Estimates, from a fitted model

For each compound: ML-estimated formation enthalpy [eV/at.]; ML-estimated Debye temperature [kelvin]; ML-estimated volume per atom [Å³]; ML-estimated shear modulus μ [GPa]; ML-estimated T_m [K]
HfN0.8742O0.0558 | -1.9 418 11.7 154 3300
HBr2 | -0.17 121 25 3.77 230
YbNa2H4 | -0.46 347 13.8 19.7 800
CoCl3 | -0.9 228 21 13.6 520
RuO (No. 225) | -0.69 430 10.5 79 1700
Rb4Si24 | -0.07 449 20 51 1200
NPS | -0.31 368 17.8 25.3 900
NiV2S6 | -0.78 339 16.8 31.3 1200
GaK2F5 | -3.1 286 16.0 15.1 1000
HfN1.14P0.06 | -1.9 452 11.8 145 2900
W2N | -0.18 405 11.9 152 2600
HfK2Cl6 (No. 225) | -2.3 180 28 8.6 1000
Ga3Yb | -0.47 260 19.1 40.3 1100
Ga40Dy21 (No. 157) | -0.69 307 21 56 1600
GdZr5Tl3GaCo | -0.45 243 21 45.9 1500
BaH4SO6 | -1.8 292 11.4 12.9 710
Na9Nd3FeCl21 | -2.2 228 25 10.6 760
ZnBr2O6 (Pa-3) | -0.36 255 14.7 16.3 570
Au2Sb | -0.02 166 20 24.2 880
VCsH6 | -0.11 223 14.2 8.1 640
Bi2ZnTl4O10 | -1.0 241 14.7 32.9 1200
FeNi2 (I4/mmm) | -0.08 451 11.3 80 1700
Eu7Ge2 | -0.49 154 36 14.1 1100
Bi3I3O2 (No. 139) | -0.8 126 28 15.5 810
CaHF | -2.5 524 13.2 38.8 1400
Au5Ga2F21 | -1.5 193 14.1 14.2 530
Pr0.75Sm0.25CoO2.982 | -2.6 476 11.0 89 1900
Pd2Y | -0.8 268 18.3 46.4 1800
Ir9In4 | -0.07 247 16.0 83 1800
TlBrS4 | -0.22 153 27 8.3 540
ZnBa2K2Cl8 | -2.4 200 30 10.6 900
YO5 | -1.5 354 13.5 23.1 850